ML estimates (not simulated directly):

Calculations on monolayer phosphorene on IrO2(110) with ML-r²SCAN+rVV10 with HSE06 band edges (remark: this method failed a lab check) yield an n-SBH of 0.30 eV.

Calculations on orthorhombic MgCsH3 (absolute temperature 300 K) with ML-r²SCAN yield a phonon thermal conductivity of the isotopically pure crystal of 3.4 W m-1 K-1.

Calculations on the Ru(0001)/1L-HfSe2 contact with ML-r²SCAN+rVV10 yield an energy per unit area to separate the interface into unrelaxed slabs of 1.37 J/m^2.

Calculations on amorphous Al55Te26Se19 with ML-r²SCAN+rVV10 (remark: a learned potential made the glass) yield a Young's modulus (Y) of 46.2 GPa.

With ML-r²SCAN, we obtain for SnAlMgNa3O6 (10-1) in C2 (from the bulk band edges) an ionization potential of 5.35 eV.

Calculations on the junction between Si and Si0.4375Ge0.5Sn0.0625, (001) orientation, at the in-plane lattice constant of Si with ML-HSE06 with spin–orbit coupling (remark: this method failed a lab check) yield a ΔE_c (Si0.4375Ge0.5Sn0.0625 relative to Si) of 0.16 eV.

Calculations on Ca6CoC2N7 in P21212 with ML-r²SCAN yield an estimated VBM–CBM gap of 1.18 eV.

Calculations on a Ga(010)/Y2SiO5(001) (X2 oxyorthosilicate structure) stack with ML-r²SCAN+rVV10 with HSE06 band edges yield an n-SBH of 3.02 eV.

Calculations on CaTi0.5Sn0.5O3/La0.5Bi0.5GaO3 on LaScO3(001) with an ML model of a dielectric-dependent hybrid with spin–orbit coupling (remark: this method failed a lab check) yield a ΔE_v (CaTi0.5Sn0.5O3 relative to La0.5Bi0.5GaO3) of -0.89 eV.

Calculations on TaB on a GaN(0001) substrate with ML-r²SCAN with HSE06 band edges (remark: this method failed a lab check) yield an n-SBH of 0.95 eV.

Calculations on the junction between SrHfO3 and AgNbO3, (001) orientation, at the in-plane lattice constant of PrScO3 with an ML model of a dielectric-dependent hybrid with spin–orbit coupling (remark: this method failed a lab check) yield a ΔE_v (SrHfO3 relative to AgNbO3) of -1.28 eV.

With ML-r²SCAN+rVV10, we obtain for Si22La7.5Al5.1Mg4.7O46.7N14 glass (remark: a learned potential made the glass) a Young's modulus (Y) of 106 GPa.